{"compound": "film of crystalline Zr3W on a-Al2O3, with 4.5 interfacial O atoms per nm²", "method": "ML-r²SCAN", "remark": "a learned potential made the glass; this method failed a lab check", "eWF [eV]": 3.59}
{"compound": "CaRu on amorphous SiO2", "method": "ML-r²SCAN", "remark": "a learned potential made the glass; this method failed a lab check", "eWF [eV]": 3.01}
{"compound": "film of Lu3Be on a-HfO2", "method": "ML-r²SCAN", "remark": "a learned potential made the glass; this method failed a lab check", "eWF [eV]": 3.32}
{"compound": "PdRu on amorphous HfO2 with 2 O/nm² between them", "method": "ML-r²SCAN", "remark": "a learned potential made the glass; this method failed a lab check", "eWF [eV]": 4.99}